Surrogate-model predictions

Hf5Te4(110)/K3OI(100) interface; surrogate r2SCAN+rVV10 (remark: this method failed a lab check: work of separation); work of separation W_sep: 1.23 J m⁻²
TaRu(111)/hexagonal C(0001) interface; surrogate r2SCAN+rVV10; work of separation W_sep: 1.32 J m⁻²
Ba2TiSi2O8(100)/AgGaS2(110) interface; surrogate r2SCAN+rVV10; work of separation W_sep: 0.68 J m⁻²
Hf3Ge2(100)/ThRh3(100) interface; surrogate r2SCAN+rVV10; work of separation W_sep: 5.31 J m⁻²
Ti5Si4(001)/Tl2PtCl6(100) interface; surrogate r2SCAN+rVV10 (remark: this method failed a lab check: work of separation); work of separation W_sep: 1.87 J m⁻²
ScB2(0001)/Sb2Te(0001) interface; surrogate r2SCAN+rVV10; work of separation W_sep: 1.96 J m⁻²
F-43m GaSb(110) on R-3m KErS2(10-14); surrogate r2SCAN+rVV10; work of separation W_sep: 0.41 J m⁻²
Cr3C(001)/Dy(0001) interface; surrogate r2SCAN+rVV10; work of separation W_sep: 3.86 J m⁻²
Ta4AlC3(0001)/BaS3(101) interface; surrogate r2SCAN+rVV10 (remark: this method failed a lab check: work of separation); work of separation W_sep: 2.3 J m⁻²
Pm-3m HfRu(111) on P4/nmm BaHBr(001); surrogate r2SCAN+rVV10 (remark: this method failed a lab check: work of separation); work of separation W_sep: 0.8 J m⁻²
F-43m TbNiSb(100) on Fm-3m PbTe(100); surrogate r2SCAN+rVV10; work of separation W_sep: 1.29 J m⁻²
FeNi3(100)/MgF2(100) interface; surrogate r2SCAN+rVV10 (remark: this method failed a lab check: work of separation); work of separation W_sep: 0.5 J m⁻²
LaPd3(111)/Ag2SO4(001) interface; surrogate r2SCAN+rVV10 (remark: this method failed a lab check: work of separation); work of separation W_sep: 2.08 J m⁻²
Os(10-10)/Cu2HgSiTe4(110) interface; surrogate r2SCAN+rVV10 (remark: this method failed a lab check: work of separation); work of separation W_sep: 2.2 J m⁻²
V3Sn(100)/TaN(11-20) [P-6m2] interface; surrogate r2SCAN+rVV10; work of separation W_sep: 4.53 J m⁻²
IrO2(100)/RbCaF3(110) interface; surrogate r2SCAN+rVV10 (remark: this method failed a lab check: work of separation); work of separation W_sep: 1.52 J m⁻²
RuB2(100)/TiRe(100) interface; surrogate r2SCAN+rVV10; work of separation W_sep: 4.99 J m⁻²
I4/mcm Mo5Si3(110) on Fm-3m Co(111); surrogate r2SCAN+rVV10; work of separation W_sep: 4.13 J m⁻²
Ag2GeS3(100)/hexagonal CdSe(10-10) interface; surrogate r2SCAN+rVV10; work of separation W_sep: 0.35 J m⁻²
P-6m2 MoC(10-10) on R-3m NaTmS2(10-14); surrogate r2SCAN+rVV10 (remark: this method failed a lab check: work of separation); work of separation W_sep: 1.28 J m⁻²
AlGaAs2(112) [zincblende (110)]/YScO3(001) interface; surrogate r2SCAN+rVV10; work of separation W_sep: 1.77 J m⁻²
Sc5Si3(0001)/Gd3BiO3(001) interface; surrogate r2SCAN+rVV10 (remark: this method failed a lab check: work of separation); work of separation W_sep: 2.24 J m⁻²
ZrS(001)/WSi2(001) interface; surrogate r2SCAN+rVV10; work of separation W_sep: 1.58 J m⁻²
tetragonal BaTiO3(100)/CoAl2O4(100) interface; surrogate r2SCAN+rVV10; work of separation W_sep: 2.39 J m⁻²